{"compound": "Ni2TaO3(PO4)", "space_group": "Cm", "method": "ML-r2SCAN+U and HSE06", "size of hydrostatic d [pC/N]": 3.10}